Surrogate-model predictions

Within ML-predicted r²SCAN+rVV10, the ruthenium (101̄1) [P6₃/mmc]/barium fluoride (111) [Fm3̄m] interface (remark: this method failed a lab check: work of separation) is found to have an interfacial work of separation of 0.75 J/m².
Within ML-predicted r²SCAN+rVV10, Ce(111) on LaInO3(100) (orthorhombic perovskite structure) (remark: this method failed a lab check: a work of adhesion's change between two substrates) is found to have an interfacial work of separation of 3.04 J/m².